A fitted model's guesses for possibly hypothetical materials:

AlAs0.125P0.875/Si0.03125Ge0.96875 on Al0.3125Ga0.6875P(001) by ML-HSE06 + spin-orbit coupling (remark: this method failed a lab check) → ΔE_v (AlAs0.125P0.875 relative to Si0.03125Ge0.96875) -1.80 eV